Surrogate-model predictions

Formula & Space group & System & Theory & Result \\
\hline
orthorhombic HfO2 & Pca2_1, orthorhombic & pair made of a substitutional As impurity at the O site and interstitial O (As_O–O_i) & ML-predicted HSE06 & binding energy (positive if they attract) (Fermi level at the conduction band's bottom) 0.25 eV \\
α-Al2O3 & - & pair made of a substitutional Ga impurity at the Al site and a N interstitial (Ga_Al–N_i) & surrogate HSE06 & binding energy (positive if they attract) (between neutral defects) 0.05 eV \\
wurtzite ZnO & P63mc & Y on Zn's site next to Zr on Zn's site & estimated HSE06 & binding energy (positive if they attract) (Y_Zn(+1) + Zr_Zn(+2) → Y_Zn–Zr_Zn(+3)) -0.83 eV \\
α-quartz SiO2 & P3221 & Ge on Si's site next to Te on O's site & ML-predicted HSE06 & binding energy (positive if they attract) (between neutral defects) 0.63 eV \\
beta-SiC & - & pair made of a substitutional Ga impurity at the Si site and a substitutional Sc impurity at the C site (GaSi–ScC) & ML-HSE06 & binding energy (positive if they attract) (Ga_Si(-1) + Sc_C(+2) → Ga_Si–Sc_C(+1)) 1.7 eV \\
wurtzite GaN & P63mc & Ge on Ga's site next to Mn on Ga's site & estimated HSE06 & binding energy (positive if they attract) (Ge_Ga(+1) + Mn_Ga(0) → Ge_Ga–Mn_Ga(+1)) 0.09 eV \\
Si & - & pair made of a substitutional B impurity and a substitutional Na impurity (BSi–NaSi) & surrogate HSE06 & binding energy (positive if they attract) (B_Si(-1) + Na_Si(+1) → B_Si–Na_Si(0)) 0.97 eV \\